Machine-learning estimates, not calculations

Crystal	Space group	System	Method	Kinetic barrier to long-range diffusion [eV]
Al2O3	C2/m	Ag migration by the interstitial mechanism, θ-phase, charge 0	surrogate HSE06	0.23